{"compound": "Sr2SiTe2S2", "space_group": "P21/m", "method": "ML-r²SCAN and r²SCAN+rVV10", "static dielectric constant": 12.7}